Machine-learning estimates, not calculations

estimated r²SCAN+rVV10 run on cubic ZrC (100) grown on cubic Rb₃AuO (100) (remark: this method failed a lab check: work of separation) finished: work of separation = 0.73 J/m2
estimated r²SCAN+rVV10 run on I4/mmm NbPd3(101) on Fm-3m ZrN(100) finished: work of separation = 3.18 J/m2
estimated r²SCAN+rVV10 run on bcc V (110) grown on tetragonal TiH₂ (101) finished: work of separation = 3.73 J/m2
estimated r²SCAN+rVV10 run on fcc Al (110) grown on cubic ScPdSb (110) (remark: this method failed a lab check: work of separation) finished: work of separation = 1.77 J/m2
estimated r²SCAN+rVV10 run on Be (0001) on a N-terminated tungsten carbide-type TaN (101̄2) substrate (remark: this method has passed no lab check, and failed one on pairs that react) finished: work of separation = 2.92 J/m2
estimated r²SCAN+rVV10 run on monoclinic Ni₅Ge₃ (110) grown on monoclinic TiS₃ (101) (remark: this method failed a lab check: work of separation) finished: work of separation = 1.29 J/m2
estimated r²SCAN+rVV10 run on marcasite-type NiSb₂ (010) grown on orthorhombic NiSi (011) finished: work of separation = 2.08 J/m2
estimated r²SCAN+rVV10 run on perovskite CaSnO₃ (010) grown on cubic AlP (110) finished: work of separation = 2.02 J/m2
estimated r²SCAN+rVV10 run on hexagonal Cr₂AlC (101̄0) grown on cubic YSb (100) finished: work of separation = 1.33 J/m2
estimated r²SCAN+rVV10 run on D022 NbGa₃ (001) grown on body-centered tetragonal In (110) finished: work of separation = 1.77 J/m2
estimated r²SCAN+rVV10 run on hexagonal MnSb (101̄1) grown on orthorhombic Na₂PtO₂ (011) (remark: this method failed a lab check: work of separation) finished: work of separation = 0.75 J/m2
estimated r²SCAN+rVV10 run on half-Heusler NbFeSb (110) grown on perovskite LaLuO₃ (001) finished: work of separation = 2.29 J/m2